Neither calculated nor measured, every value below is a machine-learned model's estimate of what the named method would find. Some random noise has been added.

Within ML-r2SCAN, the film-substrate work of separation (including relaxation, with the impurity remaining on the surface where it is more stable) for the interface between Bi(0001) and MnP-type NiGe(011) containing 4.2e14 atoms/cm² of N (remark: not checked against measurements) comes to 0.7 J/m2.
[ML-HSE06] The neutral-pair binding energy for a complex of an added Ag atom on top of the layer and Pd occupying one W site at nearest-neighbour separation in monolayer WSe2 is about 1.9 eV.
This section concerns an interstitial W atom added to a complex of one vacancy and two Al on adjoining lattice sites in Si, whose incremental binding energy (separate cluster and interstitial minus the combined complex, all neutral) in ML-HSE06 is 3.0 eV.
With exchange and correlation described by ML-r2SCAN, the segregation energy per atom (most stable interface position minus a position inside the semiconductor) for substitutional Sn where V3Ge meets Si(001) (remark: an idealized interface) is 0.0 eV.
The entry for Pt(111) bonded to corundum-type Al2O3(11-20) with F at an areal density of 2.8 nm^-2 in between (remark: not checked against measurements) records the ML-r2SCAN film-substrate work of separation (including relaxation, with the impurity remaining on the surface where it is more stable) as about 1.05 J/m2.
For Bi at a site normally held by Al in the first coordination shell of one Pd atom in an interstitial position in wurtzite AlN, ML-HSE06 gives the pair stabilization energy (energy saved by combining two neutral defects into a neutral complex) as 0.8 eV.
